- triclinic Pt4SeS3O16 (P-1, triclinic): ML-DFT-r2SCAN r2SCAN-calculated ε_inf 4.3
- orthorhombic Bi2ZnNa4 (C2221, orthorhombic): ML-DFT-r2SCAN r2SCAN-calculated ε_inf 10